ZnSrO$_{2}$ (space group R$\bar{3}$m) by ML-DFT-r2SCAN => average electron effective mass 0.47 m_e
SnTaNbO6 (space group P-1) by ML-DFT-r2SCAN => average electron effective mass 2.29 m_e
Ba4Mn3AmO12 (space group R-3m) by ML-r²SCAN+U => average electron effective mass 22.1 m_e
LiBrO$_{3}$ (space group R$\bar{3}$c) by ML-DFT-r2SCAN => average electron effective mass 1.40 m_e